A fitted model's guesses for materials that may not exist:

YPb3 on β-Ga2O3(-201) by ML-r²SCAN with HSE06 band edges (remark: this method failed a lab check) => electron barrier height -0.10 eV
CaZnCdSiAg2 [P21/m, no. 11] by ML-r²SCAN => ρ(300 K) 18.4 uOhm cm
Sr dissolved in Cu at 400 K by ML-r²SCAN => free energy change per solute atom on segregation from the bulk to grain boundaries -2.00 eV
ErPtSi [Pnma, no. 62] by ML-r²SCAN => unscreened plasma frequency 4.16 eV
Nb4RhPd3(001) surface [C2/m, no. 12] by ML-r²SCAN => γ_surf 2.12 J/m²
InAlP (In fraction 0.9375)–InAlAs (In fraction 0.4375) heterointerface on InP(001) by ML-HSE06 + spin-orbit coupling (remark: this method failed a lab check) => band offset VBM(In0.9375Al0.0625P) − VBM(In0.4375Al0.5625As) -0.18 eV
aluminum silicon scandium oxide glass (Al0.45Si0.38Sc0.17O1.69) by an ML model of a learned potential => dens. 2.73 g/cc
RbSn2Br5 [I4/mcm], (103) surface, from the bulk band edges by ML-HSE06 => ionization potential (IP) 6.45 eV
TiGe2 on AlSb(001) by ML-r²SCAN => energy per unit interface area 1.13 J/m²
Sr8Sn4Se3S9F8 [P1, no. 1] by ML-r²SCAN => formation energy -2.43 eV atom⁻¹
MgMo3S4 [P-1, no. 2], neutral vacancy on the sulfur sublattice, S-rich by ML-HSE06 => formation enthalpy 3.50 eV
S6H15Br3N3Sc [P21/m, no. 11] by ML-r²SCAN+rVV10 => conduction-band effective mass 8.2 m_e
S-Ag glass (21 at.% Ag, balance S) by ML-r²SCAN (remark: a learned potential made the glass) => dielectric constant κ (static) 12.9
face-centered cubic Au, isolated Sc impurity by ML-r²SCAN => heat of solution with respect to the pure elemental solute -2.52 eV
AlTc15Ge2(001) surface [Cm, no. 8] by ML-r²SCAN => work function Φ 4.61 eV
La2SiO4(CN2) [P-1] by ML-r²SCAN => direction-averaged phonon thermal conductivity of the isotopically pure crystal at room temperature from the Boltzmann transport equation with r2SCAN 2.02 W/m·K
calcium silicon oxide glass (Ca0.59Si0.41O1.41) by ML-r²SCAN with HSE06's shift (remark: a learned potential made the glass; this method failed a lab check) => predicted optical gap E_opt from Tauc extrapolation 5.97 eV
amorphous Si69La23Ti8 oxynitride with 33% N by ML-HSE06 (remark: a learned potential made the glass) => predicted energy gap including band tails 3.58 eV
Ba2Ge3O8(110) surface [I41, no. 80], from the bulk band edges by ML-r²SCAN => ionization potential (IP) 6.10 eV
Ba4Nb2TeO12 [R3m], interstitial O by ML-r²SCAN with HSE06 band edges (remark: further charges may be stable) => (0/+) charge transition level above the VBM 1.19 eV
Tl dissolved in Ag at 450 K by ML-r²SCAN => free energy change per solute atom on segregation from the bulk to grain boundaries -0.27 eV
TlAgCd2S4 [I-42m, no. 121], neutral vacancy on the thallium sublattice, Tl-rich by ML-r²SCAN => formation enthalpy 3.60 eV
single-layer Sb2Te3 contacted by Rh(110) by ML-r²SCAN+rVV10 => rigid work of separation 3.36 J/m²
Co5VSe8 [F-43m, no. 216] by ML-r²SCAN (remark: without LO-TO splitting) => highest optical phonon frequency at Γ 314 cm-1
(Si0.68Ti0.32)O2 glass by ML-r²SCAN+rVV10 (remark: a learned potential made the glass) => dens. 2.56 g/cc
Tl3BSe4(112) surface [I-42m, no. 121] by ML-r²SCAN => γ_surf 0.13 J/m²
Se-Te-Al glass (28 at.% Te and 20 at.% Al, balance Se) by ML-r²SCAN (remark: a learned potential made the glass) => dielectric constant κ (static) 16.9
SrNdAlGeO6 [I-4, no. 82] by ML-r²SCAN => ε_s 19.1
single-layer antimonene contacted by Sn(101) by ML-r²SCAN+rVV10 => rigid work of separation 0.44 J/m²
Pt8AgSb4 [C2/m] by ML-r²SCAN => unscreened plasma frequency 3.61 eV
K2U3O8(TeO3)2 [P-1, no. 2] by ML-r²SCAN => hole effective mass 5.0 m_e
Sb-Se-Ge glass (41 at.% Se and 10 at.% Ge, balance Sb) by ML-r²SCAN with HSE06's shift (remark: a learned potential made the glass; this method failed a lab check) => predicted optical gap E_opt from Tauc extrapolation 0.60 eV